At the ML-DFT (r2SCAN) level, PbTc on top of a-ZrO2 (remark: a learned potential made the glass; this method failed a lab check) shows an effective work function of 4.17 eV.
According to ML-DFT (r2SCAN), CoAl on top of a-SiO2 (remark: a learned potential made the glass; this method failed a lab check) has an effective work function of 4.05 eV.
According to ML-DFT (r2SCAN), crystalline Nb3ZrN4 on top of a-SiO2 (remark: a learned potential made the glass; this method failed a lab check) has an effective work function of 4.09 eV.
According to ML-DFT (r2SCAN), Ta3W on top of a-Al2O3 (remark: a learned potential made the glass; this method failed a lab check) has an effective work function of 3.89 eV.